| Crystal | Symmetry | Case | Functional | Remark | Result |
|---|---|---|---|---|---|
| MgCu3Au4(011) | Pmma, #51 | - | ML-DFT-PBEsol | - | surface energy γ 1.22 J m⁻² |
| Ac3Cu4Si4 | Immm | (011) surface | ML-BEEF-vdW, on RPBE's structures | - | S adsorption energy (BEEF-vdW) -2.31 eV |
| a-As7S88Te5 | - | - | ML-r²SCAN+rVV10 | a learned potential made the glass | formation energy per atom (E_form) 0.08 eV atom⁻¹ |
| U2Cu9Si4Sn | Immm, #71 | - | ML-DFT-r2SCAN | - | bulk elastic modulus 128 GPa |
| Li4PuMgFe2Si3 | P-6m2 | - | ML-DFT-r2SCAN | - | formation energy per atom -0.25 eV atom⁻¹ |
| AgAu2Sn4 | R-3m | (20-25) surface | ML-r²SCAN+rVV10 | - | work function Φ 4.39 eV |
| amorphous Mo93Hf7 oxide | - | - | ML-r²SCAN+rVV10 | a learned potential made the glass | formation energy per atom (E_form) -2.33 eV atom⁻¹ |
| Co81Ba14B5 metallic glass | - | - | ML-DFT-r2SCAN | a learned potential made the glass | mass density 7.10 g cm⁻³ |